Machine-learning estimates, not calculations

| Formula | Space group | System | Method | Result |
|---|---|---|---|---|
| α-Ge | - | interstitial F next to a Li_i interstitial | ML-HSE06 | stabilization energy of the pair in F_i(-1) + Li_i(+1) → F_i–Li_i(0) 0.55 eV |
| C | Fd-3m | substitutional N on the C site as a nearest neighbour of the Si-on-C substitution | surrogate HSE06 | binding energy with pair and constituents neutral 1 eV |
| rutile TiO2 | - | Sn on Ti's site next to interstitial Li | ML-predicted HSE06 | binding energy (positive if they attract) (Fermi level at mid-gap) -0.06 eV |
| wurtzite GaN | P63mc | Li_Ga-Na_i complex | ML-HSE06 | neutral binding energy 3.73 eV |